Surrogate-model predictions

compound; space group; system; method; remark; result
ZnSe (zinc selenide); -; As–vacancy pair moving on the Se sublattice, 1+ charge state; estimated HSE; -; migration barrier 1.64 eV
rutile GeO2; P42/mnm; N on O's site next to interstitial Ni; surrogate HSE; -; pairing energy ((N_{O}–Niᵢ)⁺¹ from N_{O}⁰ + Niᵢ⁺¹, isolated defects minus complex) 1.23 eV
monoclinic hafnium oxide; -; Ta at the Hf position adjacent to vanadium in an interstitial position; ML-predicted HSE; -; pairing energy ((Ta_{Hf}–vanadiumᵢ)⁻¹ from Ta_{Hf}⁰ + vanadiumᵢ⁻¹, isolated defects minus complex) 0.74 eV
cubic scandium oxide; Ia3̄; Fe in an interstitial position adjacent to K in an interstitial position; ML-predicted HSE; shallow levels aren't counted; (-1/+1) CTL above the VBM 5.32 eV
beta-gallium oxide; C2/m; C at the O position adjacent to K at the Ga position; ML-estimated HSE; shallow levels aren't counted; (-1/0) CTL above the VBM 3.46 eV
Al2O3; C2/m; Te migration by the vacancy mechanism, θ-phase, on O's site, paired with a vacancy of O, charge +2; ML-estimated HSE; -; migration barrier 2.97 eV
beta-silicon nitride; P6₃/m; Zr at the Si position adjacent to H in an interstitial position; estimated HSE; shallow levels aren't counted; (-1/+1) CTL above the VBM 3.01 eV
2H-WS2; P63/mmc; As on W's site next to O on S's site; surrogate HSE; -; pairing energy (Fermi level at the conduction band minimum, isolated defects minus complex) 0.13 eV
InGaZnO4; P2/m; F on O's site next to Ge on Zn's site, an ordered alloy; estimated HSE; shallow levels aren't counted; (+1/+3) CTL above the VBM 2.76 eV
c-boron arsenide; -; Fe at the B position adjacent to H in an interstitial position; ML-HSE; shallow levels aren't counted; (-2/-1) CTL above the VBM 1.64 eV
diamond-cubic Ge; Fd-3m; N on Ge's site next to P on Ge's site; ML-HSE; -; pairing energy ((N_{Ge}–P_{Ge})⁰ from N_{Ge}⁻¹ + P_{Ge}⁺¹, isolated defects minus complex) 1.1 eV
monoclinic zirconia; P2₁/c; Al at the Zr position adjacent to Ba at the Zr position; ML-predicted HSE; -; pairing energy ((Al_{Zr}–Ba_{Zr})⁻¹ from Al_{Zr}⁻¹ + Ba_{Zr}⁰, isolated defects minus complex) 1.89 eV